About these data: all values are estimated by a machine-learned model of the named method and are neither calculated nor measured. Some random noise has been added.

The predicted binding energy E$_{b}$ (neutral pair from neutral constituents, positive if bound) for interstitial N next to interstitial W in zinc-blende SiGe (F-43m, an ordered alloy), using ML-HSE06, is 1.30 eV.
The attachment energy (one extra neutral interstitial joining a neutral cluster, positive if bound) for one Ni atom in an interstitial position bound to a cluster of one Se substituted next to a vacancy in Si-I, according to ML-HSE06, is 3.4 eV.
If ML-HSE06 is used for a nearest-neighbor Pd(Ge)–C(i) pair in diamond-cubic germanium (Fd-3m), the resulting E_bind (positive means attraction) for neutral pair from neutral constituents is about 0.8 eV.
In this work, the interstitial binding energy (relative to the existing neutral cluster and a distant neutral interstitial, positive if bound) for interstitial Co held at a vacancy with one Te on neighbouring lattice sites in α-Ge at the ML-HSE06 level is 3.3 eV.
